Calculated results with some random noise added

| formula | space group | case | method | remark | result |
|---|---|---|---|---|---|
| monoclinic HfO2 | P21/c | single S atom replacing O adjacent to one Nb atom in place of a host Hf atom | approximate HSE06 | Nb_Hf–S_O(+7) may not be converged; the host may rearrange around S_O(+6); S_O(+6) may not be converged; a level of Nb_Hf–S_O may be missing | energy released by the reaction Nb_Hf(+1) + S_O(+6) → Nb_Hf–S_O(+7) -1.23 eV |
| cubic Y2O3 | - | N substituting for O beside Ca at an Y site | approximate HSE06 | - | binding energy of the pair in charge state -1 0.08 eV |
| zinc-blende GaAs | - | complex of Mg on the Ga site and substitutional Si on the As sublattice | approximate HSE06 | - | complex binding energy, Mg_Ga(-1) + Si_As(-1) → Mg_Ga–Si_As(-2) -0.87 eV |
| bixbyite Sc2O3 | - | F_O-V_O complex | approximate HSE06 | - | binding energy (positive if they attract) (F_O(+1) + v_O(+1) → F_O–v_O(+2)) -0.31 eV |
| zinc-blende GaSb | - | Zn occupying one Ga site next to H at an interstitial site | approximate HSE06 | - | binding energy (positive if they attract) (Zn_Ga(-1) + H_i(+1) → Zn_Ga–H_i(0)) 0.32 eV |
| α-Al2O3 | - | C on the O site paired with a Cu_i interstitial | approximate HSE06 | C_O–Cu_i(+7) may not be converged; the host may rearrange around C_O–Cu_i(+7); C_O(+4) may not be converged; a level of C_O–Cu_i may be missing | binding energy of the complex formed via C_O(+4) + Cu_i(+3) → C_O–Cu_i(+7) -1.91 eV |
| wurtzite BeO | - | vacancy on the O sublattice and a vacancy left by a missing O atom on neighbouring sites | approximate HSE06 | - | pair binding energy (v_O(0) + v_O(+1) → v_O–v_O(+1)) 0.41 eV |
| beta-Si3N4 | P63/m | B substituting for Si next to Mg substituting for Si | approximate HSE06 | - | pair binding energy (B_Si(-1) + Mg_Si(-1) → B_Si–Mg_Si(-2)) 0.32 eV |
| zinc-blende ZnS | F-43m | nearest-neighbor pair of a V_Zn vacancy and the Zn vacancy | approximate HSE06 | v_Zn–v_Zn(0) can rearrange into a lower defect; v_Zn–v_Zn can rearrange into a lower defect | E_B (neutral) 1.37 eV |
| tetragonal SrTiO3 | I4/mcm | O vacancy and Mg at a site normally held by Ti side by side | approximate HSE06 | sensitive to the host's soft mode; the perfect host can distort, which the reference lacks; the host may rearrange around Mg_Ti(0) | neutral complex dissociation energy 5.8 eV |
| wurtzite GaN | - | vacancy on the N sublattice immediately neighbouring the Al-on-Ga substitution | approximate HSE06 | - | binding energy at E_F = the valence band's top -0.29 eV |
| 4H-SiC | - | P on Si's site next to a vacancy of Si | approximate HSE06 | P_Si–v_Si can rearrange into a lower defect; v_Si can rearrange into a lower defect | energy lowering upon pairing, P_Si(+1) + v_Si(-1) → P_Si–v_Si(0) 0.44 eV |